Estimates for ideal, clean interfaces

Task: estimate the ML-r²SCAN+rVV10 result for C2/m Sr2Ru3O10(100) grown on I41/amd Sn(100).
Answer: work of separation 1.69 J/m²

Q: What does ML-r²SCAN+rVV10 give for P-3m1 HfSe2(0001) grown on R-3 ZnGeO3(0001)?
A: The work of separation is 0.41 J/m².

Task: estimate the ML-r²SCAN+rVV10 result for Cmcm YSi(010) grown on I4/mmm Dy2O2Te(101) (remark: this method failed a lab check: work of separation).
Answer: work of separation 1.38 J/m²

Task: estimate the ML-r²SCAN+rVV10 result for P4/mmm NbIr(101) grown on Pnma TlAgTe(001) (remark: this method failed a lab check: work of separation).
Answer: work of separation 1.87 J/m²

Q: What does ML-r²SCAN+rVV10 give for Im-3m Cr(100) on P-421c Pd4Se(001)?
A: The work of separation is 4.01 J/m².

Task: estimate the ML-r²SCAN+rVV10 result for Cmcm NiB(010) grown on I4/mcm Hf2Si(001).
Answer: work of separation 4.63 J/m²

Q: What does ML-r²SCAN+rVV10 give for Cmcm ZrTe5(010) grown on P6222 NbSi2(10-10)?
A: The work of separation is 1.23 J/m².

Task: estimate the ML-r²SCAN+rVV10 result for P4/mbm RbAlF4(001) grown on Pnma LaBO3(101).
Answer: work of separation 0.42 J/m²